# Values estimated by a neural network for materials that may not exist (not calculations)

When PtSn (10-11) (P63/mmc)/AlAs (110) (F-43m) is calculated with ML-r2SCAN+rVV10 with HSE06 band edges (remark: this method failed a lab check), the barrier height ΦBn is 1.04 eV.
We ran ML-DFT-HSE06 on the (100) triclinic Na12UTe2O15 surface in P-1, triclinic (from the bulk band edges) and found that its ionization potential is 5.22 eV.
When orthorhombic HfMnSe in Pmn21, orthorhombic is calculated with ML-DFT-r2SCAN, the intraband plasma frequency is 1.96 eV.
We ran ML-DFT-r2SCAN on Hg solute in Ir at 450 K and found that its intergranular segregation free energy is -1.03 eV.
When Cu (111)/X1 oxyorthosilicate-type La2SiO5 (−101) is calculated with ML-r2SCAN+rVV10 with HSE06 band edges, the barrier height ΦBn is 2.84 eV.
We ran ML-RPBE on the (104) tetragonal FePd3Al4 surface in P4/mmm, tetragonal and found that its ΔE_N (RPBE) is -0.19 eV.
When the HfPd3/CdS (000-1) interface is calculated with ML-r2SCAN with HSE06 band edges (remark: this method failed a lab check), the barrier height ΦBn is 0.43 eV.
We ran ML-DFT-r2SCAN on Ca2Zn5Si8O22(OH)2 in C2/m and found that its hole eff. mass is 6.3 m₀.
We ran ML-DFT-r2SCAN on the (210) tetragonal Sm3Co2Ga2 surface in P4/m, tetragonal and found that its WF is 3.35 eV.
When rhombohedral Zn2SnPbBr12 in R-3, rhombohedral is calculated with ML-r2SCAN, quasi-harmonic to first order, the average linear CTE at room temperature (r2SCAN) is 26.1 ×10⁻⁶ K⁻¹.
When iridium incorporated on the titanium sublattice (IrTi) in orthorhombic potassium metatitanate in Cmcm, orthorhombic is calculated with ML-DFT-HSE06 (remark: further charges may be stable), the acceptor ionization energy (0/-1) is 3.44 eV.
We ran ML-DFT-r2SCAN on monoclinic HfAsN3 in C2/c, monoclinic (remark: without LO-TO splitting) and found that its top zone-centre optical mode is 954 cm-1.